Output of a DFT surrogate for known or invented materials (not calculations).

| compound | space group | method | result |
|---|---|---|---|
| Be2CuBS4 | Pmn2_1, #31 | ML-DFT-HSE06 | predicted E_gap with SO coupling 3.63 eV |
| HgSr2Sb2 | Cmc2_1, #36 | ML-r²SCAN + spin-orbit coupling | SOC-induced valence-band spin splitting 24.82 meV |
| AlLaGe3O9 | R-3, #148 | ML-DFT-HSE06 | predicted min. direct gap 5.87 eV |
| IrMgEu2O6 | P2_1/c, #14 | ML-DFT-r2SCAN | bulk modulus −V(∂P/∂V) 159 GPa |
| Sn4GeO3 | P63/mmc | ML-DFT-r2SCAN | min. plasma freq. 2.77 eV |
| NpLi2Br6 | C2/m, #12 | ML-r²SCAN+U | energy difference from the first conduction band to the next with the same spin 0.02 eV |
| Pt6NbP4 | P-6m2, #187 | ML-DFT-r2SCAN | ε″ (interband, 0.75 eV) 42.0 |
| Ir8Mo8Al7Zr | C2/c, #15 | ML-DFT-r2SCAN | spectral extent of optical hyperbolicity 0.000 eV |
| orthorhombic NbB(010)/monoclinic Pt3Si(11-1) junction | - | ML-r²SCAN+rVV10 | Φ(NbB) − Φ(Pt3Si) -1.38 eV |
| Cu11Si3Sn2Ru4 | P-3m1, #164 | ML-DFT-r2SCAN | min. plasma freq. 3.08 eV |
| TlRb3K4Cl8 | R-3m, #166 | ML-r²SCAN+rVV10 shifted to the HSE06 gap | optical anisotropy Δn (589 nm) 0.0039 |
| SrYNi2As2 | P-3m1 | ML-DFT-r2SCAN | electronic density of states at the Fermi level N(EF) 0.296 per eV per atom |
| Zn9In6La2 | P6/mmm, #191 | ML-DFT-r2SCAN | real part ε1 of the complex permittivity for 633 nm light -19.9 |
| YIn10RhSe16 | P-1 | ML-DFT-r2SCAN | universal elastic anisotropy (AU) 0.79 |
| Dy3Pd2Cu3 | Cmcm | ML-DFT-r2SCAN | cohesive energy Ec 4.59 eV atom⁻¹ |
| ZrCrFe4AsW3 | Pm, #6 | ML-DFT-r2SCAN | B/G 2.12 |
| PtRh3Hf4 | Pm, #6 | ML-DFT-r2SCAN | min. plasma freq. 2.86 eV |
| Mg9C2S5Cl4O20 | Imm2, #44 | ML-r²SCAN+rVV10 | ΔHf (incl. SOC) -2.16 eV atom⁻¹ |
| Ba5AuP4 | I4/mmm, #139 | ML-DFT-r2SCAN | ε″ (interband, 3 eV) 6.81 |
| Li6Te4Pd5 | C2/m, #12 | ML-DFT-r2SCAN | ε″ (interband, 1.25 eV) 9.1 |
| In2AsS4 | P4/nnc, #126 | ML-r²SCAN+rVV10 | conduction-band density-of-states effective mass 0.87 mₑ |
| PtIr2Sn8 | Amm2, #38 | ML-DFT-r2SCAN | min. plasma freq. 2.68 eV |
| K2Se2O7 | C2/c, #15 | ML-r²SCAN + spin-orbit coupling | SOC-induced valence-band spin splitting 0.00 meV |
| Ga5AuIn4 | P4/mmm | ML-DFT-r2SCAN | modulus of elasticity in tension 22.0 GPa |